ML-r2SCAN predicts that the calcium–indium anti-site defect pair in Ca2In (space group Pnma) (charge: 0) has a formation energy of a pair of neighbouring anti-site defects of 1.7 eV.
ML-r2SCAN+rVV10 gives the tungsten–tantalum anti-site defect pair in Ta3WSe2 (space group P4mm) (charge: 0) a formation energy of a pair of neighbouring anti-site defects of 0.2 eV.
ML-r2SCAN predicts that the tin–titanium anti-site defect pair in Ti3SnC2 (space group P63/mmc) (charge: 0) has a formation energy of a pair of neighbouring anti-site defects of 5.0 eV.
ML-r2SCAN gives Ti and Si on each other's sites in Zr3Ti4Si2Ge2 (space group Pc) (charge: 0) a formation energy of a pair of neighbouring anti-site defects of 2.9 eV.
ML-r2SCAN+rVV10 predicts that the aluminum–germanium anti-site defect pair in Al2Ge4Te11 (space group P-1) (charge: 0) has a formation energy of a pair of neighbouring anti-site defects of 0.1 eV.
ML-r2SCAN gives the gadolinium–niobium anti-site defect pair in gadolinium niobate (space group P2/c) (charge: 0) a formation energy of a pair of neighbouring anti-site defects of 2.6 eV.
ML-r2SCAN predicts that the rubidium–tantalum anti-site defect pair in rubidium tantalate (space group P63/mmc) (charge: 0) has a formation energy of a pair of neighbouring anti-site defects of 7.2 eV.
ML-r2SCAN gives the palladium–barium anti-site defect pair in BaPd (space group Pnma) (charge: 0) a formation energy of a pair of neighbouring anti-site defects of 4.2 eV.